Estimates for ideal, clean interfaces

| Compound | Functional | Remark | Work of separation W_sep [J m-2] |
|---|---|---|---|
| Co2FeAl(111) (Fm-3m) with a Bi(01-12) (R-3m) overlayer | surrogate r2SCAN+rVV10 | - | 2.65 |
| SrPd2(100) (Fd-3m) with an IrSi(011) (Pnma) overlayer | surrogate r2SCAN+rVV10 | - | 2.84 |
| Ni3Sn4(001) (C2/m) with a PtGe2(110) (Pnnm) overlayer | surrogate r2SCAN+rVV10 | - | 1.67 |
| TaSe3(001) (P2_1/m) with an YB6(110) (Pm-3m) overlayer | surrogate r2SCAN+rVV10 | - | 1.13 |
| HfC(100) (Fm-3m) with a Tm(10-11) (P6_3/mmc) overlayer | surrogate r2SCAN+rVV10 | - | 2.73 |
| P63/mmc Hf(10-11) on R-3m LiRhO2(0001) | surrogate r2SCAN+rVV10 | this method failed a lab check: work of separation | 1.68 |
| SrTiO3(110) (Pm-3m) with a MnPd(110) (P4/mmm) overlayer | surrogate r2SCAN+rVV10 | this method failed a lab check: work of separation | 1.34 |
| TiRu(100) (Pm-3m) with a ThTe(110) (Pm-3m) overlayer | surrogate r2SCAN+rVV10 | - | 3.47 |
| NaErS2(10-14) (R-3m) with a MoP2(010) (Cmc2_1) overlayer | surrogate r2SCAN+rVV10 | this method failed a lab check: work of separation | 0.48 |
| LaSb(100) (Fm-3m) with a NbGe2(10-10) (P6_222) overlayer | surrogate r2SCAN+rVV10 | - | 1.49 |
| ZnO(10-10) (P6_3mc) with a ZrGe(110) (Pnma) overlayer | surrogate r2SCAN+rVV10 | this method failed a lab check: work of separation | 1.76 |
| Ir2Si(010) (Pnma) with an YZn(110) (Pm-3m) overlayer | surrogate r2SCAN+rVV10 | - | 3.89 |
| WN(10-10) (P-6m2) with a ScSi(010) (Cmcm) overlayer | surrogate r2SCAN+rVV10 | - | 2.35 |
| Ta(110) on VSi2(11−21) (C40 structure) | surrogate r2SCAN+rVV10 | this method has passed no lab check, and failed one on pairs that react | 4.31 |
| CaAg(010) (Cmcm) with a ThTe(111) (Pm-3m) overlayer | surrogate r2SCAN+rVV10 | - | 1.23 |
| TiGa3(001) (I4/mmm) with a Mo3Ge(100) (Pm-3n) overlayer | surrogate r2SCAN+rVV10 | - | 3.82 |
| TiIr3(110) (Pm-3m) with a Co(0001) (P6_3/mmc) overlayer | surrogate r2SCAN+rVV10 | - | 4.24 |
| ScPt(110) (Pm-3m) with a Pt(100) (Fm-3m) overlayer | surrogate r2SCAN+rVV10 | - | 4.74 |
| RuAl(111) (Pm-3m) with a PdGe(101) (Pnma) overlayer | surrogate r2SCAN+rVV10 | - | 4.17 |
| P42/mnm IrO2(110) on P-3m1 ZrS2(0001) | surrogate r2SCAN+rVV10 | this method failed a lab check: work of separation | 0.43 |
| PdGa(110) (P2_13) with a Ta2Se3(10-1) (P2_1/m) overlayer | surrogate r2SCAN+rVV10 | - | 1.02 |
| Sb2TeSe2(0001) (R3m) with a ZrSi2(021) (Cmcm) overlayer | surrogate r2SCAN+rVV10 | this method failed a lab check: work of separation | 0.48 |
| SrMnO3(100) (Pm-3m) with a Ca(100) (Fm-3m) overlayer | surrogate r2SCAN+rVV10 | this method failed a lab check: work of separation | 3.86 |
| PbTiO3(100) (P4mm) with a VTc(100) (Pm-3m) overlayer | surrogate r2SCAN+rVV10 | this method failed a lab check: work of separation | 3.21 |